Values estimated by a neural network for real and hypothetical materials.

AgMg(110) on KCl(110) (rock salt structure) | ML-r²SCAN+rVV10 with HSE06 band edges | Schottky barrier height for electrons: 2.03 eV
Ni(001) in contact with BN(110) (zinc blende type) | ML-r²SCAN+rVV10 with HSE06 band edges | Schottky barrier height for electrons: 3.15 eV